Machine-learning estimates, not calculations

1. tetragonal ZrO2 (001)/ilmenite-type CaSnO3 (0001): ML-predicted r2SCAN+rVV10 work of separation per unit area 0.7 J/m²
2. I41/amd YSi2(103) on Fm-3m ZrN(100): ML-predicted r2SCAN+rVV10 work of separation per unit area 1.8 J/m²
3. Pm-3m NbIr3(100) on Pnma CsPbBr3(010): ML-predicted r2SCAN+rVV10 (remark: this method failed a lab check: work of separation) work of separation per unit area 1.6 J/m²
4. hexagonal MgB2 (10-11)/C15 YNi2 (111): ML-predicted r2SCAN+rVV10 work of separation per unit area 3.1 J/m²
5. Nb2O5 (111)–Tl (0001) interface: ML-predicted r2SCAN+rVV10 (remark: this method failed a lab check: a work of adhesion's change between two substrates) interface separation energy 0.5 J/m²
6. Pm-3n Mo3Ge(110) on I4/mcm Mo5Ge3(110): ML-predicted r2SCAN+rVV10 work of separation per unit area 4.9 J/m²
7. cubic DyH2 (110)/cubic Rb2SnCl6 (110): ML-predicted r2SCAN+rVV10 (remark: this method failed a lab check: work of separation) work of separation per unit area 1.1 J/m²
8. R-3m LiPb(10-11) on P4/mmm MnPd(001): ML-predicted r2SCAN+rVV10 work of separation per unit area 2.2 J/m²
9. B27-TiB (001)/rhombohedral Sb (0001): ML-predicted r2SCAN+rVV10 work of separation per unit area 2 J/m²
10. I4/mmm In(001) on Fd-3m ScNi2(110): ML-predicted r2SCAN+rVV10 work of separation per unit area 2.9 J/m²
11. α-Li3N (11-20)/rhombohedral YOF (0001): ML-predicted r2SCAN+rVV10 work of separation per unit area 1.4 J/m²
12. Tl(0001) on BN(110) (zinc blende structure): ML-predicted r2SCAN+rVV10 (remark: this method failed its lab check) interface separation energy 0.7 J/m²
13. P6/mmm BaAg5(11-21) on P-31m Ta2N(10-10): ML-predicted r2SCAN+rVV10 work of separation per unit area 2.3 J/m²
14. BaO-terminated BaSnO3 (001)–Sb (0001) interface: ML-predicted r2SCAN+rVV10 (remark: this method failed a lab check: a work of adhesion's change between two substrates) interface separation energy 0.4 J/m²
15. Fm-3m ZrN(100) on R-3m RbLuO2(10-14): ML-predicted r2SCAN+rVV10 (remark: this method failed a lab check: work of separation) work of separation per unit area 1.5 J/m²
16. P63/mmc Nb2AlC(0001) on I-42d CuGaTe2(103): ML-predicted r2SCAN+rVV10 (remark: this method failed a lab check: work of separation) work of separation per unit area 2.9 J/m²
17. SnO2 (101)–Li (110) interface: ML-predicted r2SCAN+rVV10 (remark: this method failed a lab check: a work of adhesion's change between two substrates) interface separation energy 3.6 J/m²
18. R-3 ZnSnF6(01-12) on F-43m BeSe(110): ML-predicted r2SCAN+rVV10 work of separation per unit area 0.8 J/m²
19. CsCl-type TmTl (111)/cubic CoSi (111): ML-predicted r2SCAN+rVV10 work of separation per unit area 3.1 J/m²
20. hexagonal Nb2AlC (10-10)/AuCu3-type TmIn3 (100): ML-predicted r2SCAN+rVV10 work of separation per unit area 2 J/m²
21. trigonal BaMg2As2 (10-11)/cubic C (111): ML-predicted r2SCAN+rVV10 work of separation per unit area 1.2 J/m²
22. trigonal Hf2N2S (0001)/rhombohedral BiAlO3 (11-20): ML-predicted r2SCAN+rVV10 work of separation per unit area 1.5 J/m²
23. antiperovskite Ti3AlN (110)/cubic MgAl2O4 (100): ML-predicted r2SCAN+rVV10 (remark: this method failed a lab check: work of separation) work of separation per unit area 3.3 J/m²
24. hexagonal Ti (0001)/rhombohedral Sr2NBr (10-14): ML-predicted r2SCAN+rVV10 (remark: this method failed a lab check: work of separation) work of separation per unit area 1.5 J/m²